These calculated values have been blurred a little, so none is exact.

Checked the approximate HSE E_bind (energy cost of separating the pair) for neutral pair from neutral constituents for a B–P defect pair (BGe–PGe) in diamond-cubic Ge and got 0.9 eV.
The approximate HSE prediction for the metastable (+2/+1) charge transition level below the CBM of a P–vacancy defect pair (PN–VN) in wurtzite GaN (#186) is about 3.0 eV.
When a Sc3RuC4/ZnSe (110) Schottky contact (remark: this method failed its lab check) is treated with approximate r²SCAN with HSE06 band edges, the p-type Schottky barrier height is 2.29 eV.
Entry for interstitial Co (Co_i) diffusion in zircon-type ZrSiO4 (#141, charge state +3) (remark: At the highest saddle the closed shell isn't the lowest electronic state; If the spin changes on the way, to 4 unpaired electrons, the barrier in r2SCAN could be as low as 1.07 eV; If the spin changes on the way, to 4 unpaired electrons, the barrier in HSE06 could be as low as 0.86 eV; If the spin changes on the way, to 2 unpaired electrons, the barrier in r2SCAN in the smaller cell could be as low as 1.23 eV): approximate HSE migration barrier along [0 0 1] = 2.00 eV.
For the average segregation energy per defect for a Σ9(221) grain boundary in Cu with O in hole 1 and S for its tight atom, the approximate r²SCAN value is about -0.26 eV.
The valence-band offset (BaSe minus Mg2SiO4) for Fm-3m BaSe(100) on Pnma Mg2SiO4(100), according to approximate r²SCAN+rVV10 with HSE06 band edges, is 1.9 eV.
Approximate r²SCAN with hybrid band edges | La2O3 on top of GaN (remark: a learned potential made the glass; this method failed a lab check: barrier for electrons) | conduction-band offset (La2O3 minus GaN) | 2.1 eV
At the approximate r²SCAN with HSE06 band edges level, the p-type Schottky barrier height for a ScIn3/O-terminated diamond (110) Schottky contact (remark: this method failed its lab check) is about 0.90 eV.
For the band offset shift (Si0.5Ge0.5 − Ge) of O as an interstitial at the interface of Si0.5Ge0.5 on Ge(001) (1.55×10¹⁴ per cm²) (remark: the alloy is an ordered stand-in), approximate r²SCAN yields 0.05 eV.
Evaluating the E_bind (energy cost of separating the pair) for neutral pair from neutral constituents for a Be–Zn defect pair (BeGa–ZnGa) in zinc blende GaSb (#216) with approximate HSE gives about -0.6 eV.
[approximate r²SCAN] The metastable (−1/−2) charge transition level above the VBM for a Ge atom occupying a Si lattice site (GeSi) in β-Si3N4 (#176) is about 3.10 eV.
The p-type Schottky barrier height that approximate r²SCAN with HSE06 band edges assigns to a Nb3Pb/diamond (110) Schottky contact (remark: this method failed its lab check) is 1.0 eV.
The approximate HSE data give the (+1/−1) charge transition level below the CBM for a F–Mg defect pair (FO–MgZr) in monoclinic ZrO2 (remark: the host may rearrange around F_O–Mg_Zr(+1)) as 3.98 eV.
